# Estimates from a network trained on simulations for possibly hypothetical materials

crystal & symmetry & case & method & remark & result \\
\hline
InSc3N4 & Cm & - & ML-r²SCAN & - & static dielectric constant 15 \\
Fe5Si3 & Im-3m & (110) surface & ML-r²SCAN & - & adsorption energy of CO by r2SCAN -2.3 eV \\
Bi2Li2Te2SeS & Amm2, #38 & - & ML-r²SCAN & - & formation energy -0.7 eV per atom \\
Fm-3m RbI(100)/P312 SrGeTeO6(11-20) & - & - & ML-r²SCAN+rVV10 with HSE06 band edges & - & valence offset (film less substrate) 1.9 eV \\
Ag & Fm-3m & dilute Nb solute & ML-r²SCAN & - & heat of solution from its element 1.8 eV \\
W(110)/SrMoO4(112) (scheelite structure) interface & - & - & ML-r²SCAN+rVV10 & this method failed a lab check & work of separation 1.3 J/m² \\
Mg(10-10)–single-layer HfS2 interface & - & - & ML-r²SCAN+rVV10 with HSE06 band edges & this method failed a lab check & electron barrier 0.2 eV \\
GaCu5Y6 & Cmmm, #65 & - & ML-r²SCAN & - & formation energy -0.3 eV per atom \\